According to ML-DFT (r2SCAN), cubic AlMnSc₂ (space group Fm-3m, No. 225) has an electronic DOS g(EF) of 0.76 per eV per atom.
At the ML-DFT (r2SCAN) level, monoclinic NpPb₂K₃Te₆ (space group C2/m, No. 12) shows an electronic DOS g(EF) of 0.407 per eV per atom.
At the ML-r²SCAN+rVV10 level, monoclinic SnCaBa₂S₄ (space group P2/m, No. 10) shows an n-type DOS effective mass of 0.68 m0.
At the ML-DFT (r2SCAN) level, triclinic GaAu₂Ag₄ (space group P-1, No. 2) shows a ħω_p,min of 5.88 eV.
At the ML-DFT (r2SCAN) level, monoclinic Ag₂SrBaTe₂F₂ (space group C2, No. 5) shows a maximum longitudinal piezoelectric coefficient e33* of 0.21 C/m².
At the ML-DFT (r2SCAN) level, hexagonal AlCaSi (space group P-6m2, No. 187) shows an imaginary part of the dielectric constant at a wavelength of 633 nm of 8.6.
At the ML-DFT (r2SCAN) level, tetragonal Pd₂ScPSi (space group P4/nmm, No. 129) shows a lightness (L*) of 75.6.
At the ML-DFT (r2SCAN) level, hexagonal GaNb₄B₂S (space group P-6m2, No. 187) shows a stiffness matrix element C44 of 149.3 GPa.
At the ML-r²SCAN+rVV10 level, monoclinic U₃O₇ (space group P2₁/c, No. 14) shows a predicted lowest direct bandgap of 0.49 eV.
At the ML-r²SCAN+rVV10 shifted to the HSE06 gap level, TlK3In2Cl6 (space group C2/m) shows a photon energy hν at the 1 per micron onset of direct absorption of 4.05 eV.
According to ML-DFT (r2SCAN), monoclinic AcCs₃F₆ (space group P2₁/c, No. 14) has a density ρ of 4.64 g cm⁻³.
According to ML-r²SCAN+rVV10, trigonal Bi₄Zn₃Te₂ (space group P31m, No. 157) has an imaginary part of the dielectric constant at a wavelength of 633 nm of 22.9.
According to ML-hybrid DFT (HSE06), tetragonal CrTi₂Li₂PO₈ (space group P4₃22, No. 95) has a predicted lowest direct bandgap of 2.89 eV.
At the ML-r²SCAN+rVV10 level, TaAs(001) (I4₁md) deposited on GaAs(100) (F-43m), fit 2 shows an interface dipole barrier of -1.21 eV.
According to ML-r²SCAN+rVV10 and HSE06, YAuF6 (space group P4/mmm) has a RI of 1.542.
At the ML-r²SCAN shifted to the HSE06 gap+SOC level, Al8Hf3N12 (space group P31m) shows a c-axis refractive index at 589 nm of 2.30.